These calculated values have been blurred a little, so none is exact

diamond-cubic germanium, Bi_Ge–As_Ge by approximate HSE06 => (+2/0) transition level above the valence band -0.07 eV
monoclinic zirconia, Oᵢ–Si_Zr by approximate HSE06 => (+1/0) donor level above the valence band 1.33 eV
alpha-alumina, Zn_Al–C_Al by approximate HSE06 (remark: C_Al–Zn_Al(-6) has rearranged away from the named sites; the host may rearrange around C_Al–Zn_Al(-6); C_Al–Zn_Al(-6) may not be converged; the host may rearrange around C_Al(-3)) => E_bind (positive = bound) for C_Al⁻³ + Zn_Al⁻¹ + 2 e⁻ -> (C_Al-Zn_Al)⁻⁶ 2.87 eV
4H-SiC (P63mc), Ge on Si's site next to Ti on Si's site by approximate HSE06 => E_bind (positive = bound) for Ge_Si⁰ + Ti_Si⁻¹ -> (Ge_Si-Ti_Si)⁻¹ 0.5 eV